{"compound": "RbZnScSe3", "space_group": "Cmcm", "method": "ML-r2SCAN+rVV10", "magnetic moment per atom [Bohr magnetons per atom]": 0.00}
{"compound": "Ca2Ta2In5Sn5", "space_group": "P4/mmm", "method": "ML-r2SCAN", "shear sound velocity [km/s]": 1.8}